Predictions of a model fitted to DFT for known or invented materials (not simulated directly):

ML-r2SCAN shifted to the HSE06 gap gives Sm₂HfS₅ (Pnma) a long-wavelength birefringence of 0.056.
ML-r2SCAN+rVV10 shifted to the HSE06 gap predicts that Cu₂YPuS₄ (P2/m) has a long-wavelength birefringence of 0.215.
ML-r2SCAN+rVV10 shifted to the HSE06 gap gives RbSrLaBr₆ (R32) a long-wavelength birefringence of 0.0168.
ML-r2SCAN+rVV10 shifted to the HSE06 gap gives Si₁₀H₁₂O₃N₂ (P1) a long-wavelength birefringence of 0.125.
ML-r2SCAN+rVV10 shifted to the HSE06 gap predicts that Cs₅OIBr₂ (Immm) has a long-wavelength birefringence of 0.0193.
ML-r2SCAN+rVV10 shifted to the HSE06 gap gives KPrMgCl6 (P-31c) a long-wavelength birefringence of 0.0255.
ML-r2SCAN+rVV10 shifted to the HSE06 gap gives BaAg2SiTe2S2 (Fmm2) a long-wavelength birefringence of 0.209.
ML-r2SCAN shifted to the HSE06 gap gives NaMg₂AlVH₆ (P-1) a long-wavelength birefringence of 0.29.